Values estimated by a neural network (not first-principles results):

According to ML-r²SCAN+U, Ni₄Zn₃Sb₂O₁₂ (C2/c) has a largest local spin moment inside an integration sphere of 1.69 μ_B. According to ML-DFT (r2SCAN), TaBi₂AgO₈ (Cmmm) has a product of resistivity and electron mean free path along the least favourable axis of 192 ×10⁻¹⁶ Ω m². According to ML-DFT (r2SCAN), Co₉YSi₂ (I4₁/amd) (remark: probably metallic, and in good metals electrons carry most of the heat) has a minimum phonon thermal conductivity of 1.22 W m-1 K-1. According to ML-r²SCAN+rVV10, Ge₀.₂₅Te₀.₂₇Se₀.₂₇S₀.₂₁ glass (remark: a learned potential made the glass) has a mean coordination number of 2.5.